A fitted model's guesses for possibly hypothetical materials.

[an ML model of a learned potential] amorphous Ge37Ga4Te59: density = 5.37 g/cm³
[an ML model of a learned potential] amorphous As17S83: density = 2.38 g/cm³
[an ML model of a learned potential] amorphous Ge22Sb48Te7Se23 (at.%): density = 5.52 g/cm³
[an ML model of a learned potential] amorphous Ge43Sb18S39 (at.%): density = 4.18 g/cm³
[an ML model of a learned potential] amorphous Al2O3–MgO (77 mol% Al2O3, 23 mol% MgO): density = 2.91 g/cm³
[an ML model of a learned potential] amorphous La2O3–SrO–Al2O3 (73.6 mol% La2O3, 18.2 mol% SrO, 8.2 mol% Al2O3): density = 5.55 g/cm³
[an ML model of a learned potential] amorphous Ge13Sb10Ga11Te66: density = 5.51 g/cm³
[an ML model of a learned potential] amorphous Si10Sb19Se71 (at.%): density = 4.43 g/cm³
[an ML model of a learned potential] amorphous La0.59Si0.32Sr0.05Y0.04O1.29N0.23: density = 5.22 g/cm³
[an ML model of a learned potential] amorphous Si0.53Al0.47O1.02N0.5: density = 2.77 g/cm³
[an ML model of a learned potential] amorphous Mg86Y14 oxynitride with 14% N: density = 3.29 g/cm³
[an ML model of a learned potential] amorphous La76Si17Ti7 oxide: density = 5.53 g/cm³
[an ML model of a learned potential] amorphous MgO–SiO2–TiO2 (66 mol% MgO, 29 mol% SiO2, 5 mol% TiO2): density = 2.85 g/cm³
[an ML model of a learned potential] amorphous Ge17Se63Te20: density = 4.40 g/cm³
[an ML model of a learned potential] amorphous SiO2–Ta2O5–HfO2 (70.8 mol% SiO2, 24.2 mol% Ta2O5, 5 mol% HfO2): density = 4.18 g/cm³
[an ML model of a learned potential] amorphous SiO2–Ta2O5–La2O3–TiO2 (50.3 mol% SiO2, 22.4 mol% Ta2O5, 13.6 mol% La2O3, 13.6 mol% TiO2): density = 5.02 g/cm³
[an ML model of a learned potential] amorphous TiO2–SiO2–La2O3 (70.7 mol% TiO2, 28.3 mol% SiO2, 1 mol% La2O3): density = 3.64 g/cm³
[an ML model of a learned potential] amorphous Al2O3–MgO–SiO2–TiO2 (29.9 mol% Al2O3, 51.9 mol% MgO, 11.7 mol% SiO2, 6.5 mol% TiO2): density = 2.85 g/cm³
[an ML model of a learned potential] amorphous Ge21S56Se23: density = 2.76 g/cm³
[an ML model of a learned potential] amorphous MgO–SrO–SiO2–La2O3 (49.5 mol% MgO, 33.7 mol% SrO, 11.6 mol% SiO2, 5.3 mol% La2O3): density = 3.91 g/cm³
[an ML model of a learned potential] amorphous Ga46Sb9Se45 (at.%): density = 4.79 g/cm³
[an ML model of a learned potential] amorphous Si63Y31Ti6 oxide: density = 3.20 g/cm³
[an ML model of a learned potential] amorphous Ge31Si14Ga9Se46: density = 4.27 g/cm³
[an ML model of a learned potential] amorphous As50Mg31Y13Sc6 oxide: density = 3.89 g/cm³